Estimated by a model fitted to DFT

{"formula": "tantalum phosphide (001) [I41md] on top of ZrRh3(100) [Pm-3m]", "xc": "ML-estimated r2SCAN+rVV10", "W_sep [J/m2]": 5.59}
{"formula": "ThRh3(110) [Pm-3m] on top of cuprous chromite (11-20) [R-3m]", "xc": "ML-estimated r2SCAN+rVV10", "remark": "this method failed a lab check: work of separation", "W_sep [J/m2]": 2.49}
{"formula": "dirhodium phosphide (100) [Fm-3m] on top of carbon(0001) [P63/mmc]", "xc": "ML-estimated r2SCAN+rVV10", "W_sep [J/m2]": 1.28}
{"formula": "tungsten disilicide (110) [I4/mmm] on top of calcium magnesium nitride (0001) [P-3m1]", "xc": "ML-estimated r2SCAN+rVV10", "remark": "this method failed a lab check: work of separation", "W_sep [J/m2]": 1.54}
{"formula": "Sb2Te(0001) [P-3m1] on top of trinickel phosphide (101) [I-4]", "xc": "ML-estimated r2SCAN+rVV10", "W_sep [J/m2]": 1.43}
{"formula": "Cmcm NiB(111) on Pnma FeB(210)", "xc": "ML-estimated r2SCAN+rVV10", "W_sep [J/m2]": 3.8}
{"formula": "Fm-3m Ag(111) on P4/mmm MnPt(001)", "xc": "ML-estimated r2SCAN+rVV10", "W_sep [J/m2]": 2.71}
{"formula": "VIr3(110) [Pm-3m] on top of NbRh3(100) [Pm-3m]", "xc": "ML-estimated r2SCAN+rVV10", "W_sep [J/m2]": 5.86}
{"formula": "palladium diarsenide (100) [Pa-3] on top of neodymium nitride (100) [Fm-3m]", "xc": "ML-estimated r2SCAN+rVV10", "remark": "this method failed a lab check: work of separation", "W_sep [J/m2]": 1.4}
{"formula": "AuZn(100) [Pm-3m] on top of Cr5B3(112) [I4/mcm]", "xc": "ML-estimated r2SCAN+rVV10", "W_sep [J/m2]": 3.64}
{"formula": "RuAl(110) on TaC(001) (rock salt structure)", "xc": "ML-estimated r2SCAN+rVV10", "remark": "this method has passed no lab check, and failed one on pairs that react", "W_sep [J/m2]": 3.1}
{"formula": "P-6m2 WC(10-11) on Fm-3m LaH2(111)", "xc": "ML-estimated r2SCAN+rVV10", "W_sep [J/m2]": 2.51}
{"formula": "tungsten(100) [Pm-3n] on top of magnesium dititanate (110) [Cmcm]", "xc": "ML-estimated r2SCAN+rVV10", "remark": "this method failed a lab check: work of separation", "W_sep [J/m2]": 2.17}
{"formula": "Ti3AlC(110) [Pm-3m] on top of Ag3Sn(100) [Pmmn]", "xc": "ML-estimated r2SCAN+rVV10", "W_sep [J/m2]": 3.21}
{"formula": "Cmcm VB(010) on Fm-3m TiN(100)", "xc": "ML-estimated r2SCAN+rVV10", "W_sep [J/m2]": 5.95}
{"formula": "carbon(111) [Fd-3m] on top of yttrium borate (100) [Cmcm]", "xc": "ML-estimated r2SCAN+rVV10", "W_sep [J/m2]": 1.1}
{"formula": "P-3m1 BaMg2Sb2(0001) on P63/mmc MoTe2(0001)", "xc": "ML-estimated r2SCAN+rVV10", "W_sep [J/m2]": 0.39}
{"formula": "trinickel boride (011) [Pnma] on top of thallium chloride (100) [Pm-3m]", "xc": "ML-estimated r2SCAN+rVV10", "remark": "this method failed a lab check: work of separation", "W_sep [J/m2]": 1.03}
{"formula": "Sb2Te(0001) [P-3m1] on top of Pd4Se(001) [P-421c]", "xc": "ML-estimated r2SCAN+rVV10", "W_sep [J/m2]": 2.25}
{"formula": "Ni2In3(0001) [P-3m1] on top of zinc sulfide (111)A [F-43m]", "xc": "ML-estimated r2SCAN+rVV10", "remark": "this method failed a lab check: work of separation", "W_sep [J/m2]": 1.29}
{"formula": "cobalt disilicide (111) [Fm-3m] on top of LaMg(110) [Pm-3m]", "xc": "ML-estimated r2SCAN+rVV10", "W_sep [J/m2]": 2.95}
{"formula": "film of titanium(0001) on baddeleyite-structured hafnium oxide (−111)", "xc": "ML-estimated r2SCAN+rVV10", "remark": "this method failed a lab check: a work of adhesion's change between two substrates", "W_sep [J/m2]": 2.55}
{"formula": "lanthanum monoselenide (100) [Fm-3m] on top of FeAl3Si2(100) [Pbcn]", "xc": "ML-estimated r2SCAN+rVV10", "W_sep [J/m2]": 1.33}
{"formula": "scandium diboride (10-11) [P6/mmm] on top of YbIn(111) [Pm-3m]", "xc": "ML-estimated r2SCAN+rVV10", "W_sep [J/m2]": 2.51}